Estimates, from a fitted model

Columns: ML-estimated incompressibility [gigapascals]; ML-estimated enthalpy of formation [eV/atom]; ML-estimated thermal conductivity [W m⁻¹ K⁻¹]
LiCaF3 = 75 -3.82 3.76
Ca0.33Pd0.67Se2 = 46.2 -0.62 3.27
Zn2SnS4 = 43.7 -0.79 2.23
ZrC0.564Ge0.376 = 171 -0.99 24.8
B2Mg2Rh5Ti = 200 -0.68 30.4
Zr2Pt4O = 235 -1.40 3.11
Ca0.03Ru0.97Sb2 = 112 -0.20 6.7
HfWZrFe = 164 -0.16 17.4
K0.99Na0.01MnF3 (Pm-3m) = 66 -3.03 3.01
NaCrO3 = 41.9 -1.97 2.37
monoclinic Ca0.9118Mg0.0582Zr0.52Ge1.5O5 (C2/c) = 121 -2.73 2.66
Ba6Dy2Zr4O17 = 142 -3.64 2.65
TlFe0.5Ga0.5O3 = 176 -1.37 4.01
Lu5Cl8 = 30.1 -2.09 1.77
Sb2ClO = 31.3 -0.89 1.41
AlSiGe6O4 = 62 -1.22 4.82